Estimates, from a fitted model

# ML-estimated band-gap energy [eV]; ML-estimated Young's modulus [GPa]; ML-estimated thermal conductivity λ [W/mK]; ML-estimated bulk modulus B [GPa]
Fe2K2SeS3, 1.1, 30.4, 2.7, 26.5
RbTl0.7728K0.0672Cl3, 2.6, 17.6, 0.58, 15.0
GaLaOS2, 2.8, 99, 1.9, 86
AlGaEuSe4 [#125], 2.3, 53, 1.2, 37.3
Mg2LiO4, 4.1, 150, 5.3, 101
BiSr2LuO6, 2.7, 167, 2.5, 133
Tl2S3 (thallium(III) sulfide), 1.7, 26.1, 0.74, 23.9
HoCsCdSe3, 2.5, 38.3, 0.8, 25.2